Output of a DFT surrogate for materials that may not exist (not simulated directly):

Calculations on a-Ni-B-Zr (25 at.% B and 12 at.% Zr, balance Ni) with ML-r²SCAN (remark: a learned potential made the glass) yield a volumetric mass density of 8.0 g/cm³.
Calculations on SrRu4Ge6 (I-42m) with ML-HSE yield a predicted energy gap of 0.3 eV.
Calculations on ScP on CdSe(000-1) with ML-r2SCAN with HSE06 band edges (remark: this method failed a lab check) yield an electron barrier height of 0.1 eV.
Calculations on the (331) surface of cubic NbCr2Al (No. 225) with ML-r²SCAN yield a vacuum work function of 4.1 eV.
Calculations on Mg5Sc2ZnO9 (P63/mmc) with ML-r²SCAN yield an αV/3 at 300 K of 8 ppm/°C.
With ML-r²SCAN, we obtain for tetragonal Ce2Y3Si2B8Ru2 (No. 136) a G of 109 GPa.
Calculations on Re3B deposited on AlAs(001) with ML-r²SCAN yield an interfacial energy of 2.0 J/m2.
With ML-r2SCAN+rVV10, we obtain for monoclinic GeC5S6 (No. 12) an average electron effective mass of 0.7 m_e.
With ML-r2SCAN+rVV10, we obtain for bilayer ZrCl2 (remark: this method failed a lab check) a work of separation of 0.25 J/m2.
With ML-r2SCAN+rVV10, we obtain for F-43m CuI(100) on I-42d AgAlSe2(101) (remark: this method failed a lab check) a work of separation of 0.5 J/m2.
With ML-r²SCAN, we obtain for a neutral P vacancy in LiMgAlP2 (F-43m) (P-rich) a formation energy E_f of 4.0 eV.
With ML-r2SCAN+rVV10 with HSE06 band edges, we obtain for the calcite-structured MgCO3(10−14)–Ni(001) interface an electron barrier height of 2.6 eV.
Calculations on 1L SnS in contact with CoSi2(111) with ML-r2SCAN+rVV10 yield an unrelaxed work of separation W_sep of 0.8 J/m2.
With ML-r²SCAN, we obtain for the (11-20) surface of hexagonal BaErB3SiO3N4 (No. 186) a surface formation energy of 1.5 J/m2.
With ML-HSE06+SOC, we obtain for the Ge0.9375Sn0.0625/ZnSe0.75Te0.25 heterojunction on a (001) GaAs substrate (remark: this method failed a lab check) a conduction band lineup (ZnSe0.75Te0.25 measured from Ge0.9375Sn0.0625) of 0.2 eV.
Calculations on the SrHf0.5Ge0.5O3/SrSnO3 heterojunction on a (001) Sr0.5Pb0.5Zr0.5Sn0.5O3 substrate with an ML model of a dielectric-dependent hybrid+SOC (remark: this method failed a lab check) yield a valence band lineup (SrHf0.5Ge0.5O3 measured from SrSnO3) of 0.3 eV.
With ML-r²SCAN, we obtain for W2Co3Si Laves phase a bulk modulus K of 309 GPa.
With ML-r2SCAN+rVV10 with HSE06 band edges, we obtain for the Zr(10-11)/Co3O4(100) interface (remark: this method failed a lab check) an electron barrier height of 1.0 eV.
Calculations on a substitutional Mg impurity at the Ga site in rhombohedral InGaP2 (No. 160) with ML-r2SCAN with HSE06 band edges (remark: further charges may be stable) yield a (0/−) defect level above the top of the valence band of 0.0 eV.
Calculations on the (130) surface of orthorhombic Sc3CSe (No. 63) with ML-r²SCAN yield a surface formation energy of 1.0 J/m2.
Calculations on non-crystalline silicon lanthanum phosphorus oxide (Si0.47La0.36P0.17O1.905) with ML-r2SCAN+rVV10 (remark: a learned potential made the glass) yield a volumetric mass density of 4.0 g/cm³.
Calculations on a N vacancy defect in cubic AlB3N4 (No. 215) with ML-r2SCAN with HSE06 band edges (remark: further charges may be stable) yield a (0/−) defect level above the top of the valence band of 4.7 eV.
Calculations on hexagonal Sc3FeGaS7 (No. 173) with ML-r²SCAN (remark: without LO-TO splitting) yield a highest optical phonon frequency at Γ of 395 cm-1.
Calculations on the (100) surface of orthorhombic IrN6F (No. 62) with ML-r2SCAN+rVV10 yield an ionization energy of 6.5 eV.